Learned estimates of DFT results for known or invented materials.

[ML-r²SCAN+rVV10] Ni(001) on RuB2(110) (ruthenium diboride structure): interfacial distance = 1.55 angstrom
[ML-r²SCAN+rVV10] spinel-structured MgAl2O4(001) with a Rh(001) overlayer: interfacial distance = 2.26 angstrom
[ML-r²SCAN+rVV10] FeB-structured TiB(210) with a Co(0001) overlayer: interfacial distance = 1.61 angstrom
[ML-r²SCAN+rVV10] anti-anatase-structured Mo2N(100) with a Pt(111) overlayer: interfacial distance = 2.24 angstrom
[ML-r²SCAN+rVV10] Cd(0001) on B-ended ZrB2(0001) (aluminium diboride structure): interfacial distance = 2.30 angstrom
[ML-r²SCAN+rVV10] tungsten carbide-structured MoC(10−11) with a Ta(110) overlayer: interfacial distance = 2.10 angstrom
[ML-r²SCAN+rVV10] FeB-structured ZrSi(210) with an Au(111) overlayer: interfacial distance = 1.88 angstrom
[ML-r²SCAN+rVV10] calcite-structured CaCO3(10−14) with a CuZn(110) overlayer: interfacial distance = 2.40 angstrom
[ML-r²SCAN+rVV10] B-terminated aluminium diboride-structured TaB2(0001) with a Na(110) overlayer: interfacial distance = 2.09 angstrom
[ML-r²SCAN+rVV10] monoclinic tungsten trioxide-structured WO3(001) with an Y(0001) overlayer: interfacial distance = 0.89 angstrom
[ML-r²SCAN+rVV10] FeB-structured HfSi(111) with a Ni(001) overlayer: interfacial distance = 1.16 angstrom
[ML-r²SCAN+rVV10] monoclinic tungsten trioxide-structured WO3(001) with a Re(0001) overlayer: interfacial distance = 1.49 angstrom
[ML-r²SCAN+rVV10] rock salt-structured HfN(110) with a Zr(0001) overlayer: interfacial distance = 2.16 angstrom
[ML-r²SCAN+rVV10] ZrO2(001) (baddeleyite type) with a W(110) overlayer: interfacial distance = 1.50 angstrom
[ML-r²SCAN+rVV10] Al-terminated 211 MAX-structured Ti2AlN(0001) with an Ir(111) overlayer: interfacial distance = 2.07 angstrom
[ML-r²SCAN+rVV10] TiO2(101) (anatase type) with a CuZn(110) overlayer: interfacial distance = 2.03 angstrom
[ML-r²SCAN+rVV10] Sr-terminated orthorhombic perovskite-structured SrHfO3(010) with a Sb(0001) overlayer: interfacial distance = 3.18 angstrom
[ML-r²SCAN+rVV10] rhombohedral oxyfluoride-structured YOF(0001) with a Sr(111) overlayer: interfacial distance = 2.40 angstrom
[ML-r²SCAN+rVV10] ThH2-structured Pt2Si(112) with a NiAl(110) overlayer: interfacial distance = 2.02 angstrom
[ML-r²SCAN+rVV10] γ-LiAlO2-structured LiAlO2(100) with a Li(110) overlayer: interfacial distance = 2.14 angstrom
[ML-r²SCAN+rVV10] TiN(001) on Bi2O3(−101) (bismite structure): interfacial distance = 2.07 angstrom
[ML-r²SCAN+rVV10] Sr-terminated orthorhombic perovskite-structured SrZrO3(010) with a Nb(110) overlayer: interfacial distance = 2.45 angstrom
[ML-r²SCAN+rVV10] rutile-structured MgF2(100) with a Cu3Au(111) overlayer: interfacial distance = 2.52 angstrom
[ML-r²SCAN+rVV10] Mn5Si3-structured Ti5Si3(10−10) with a Cd(0001) overlayer: interfacial distance = 2.19 angstrom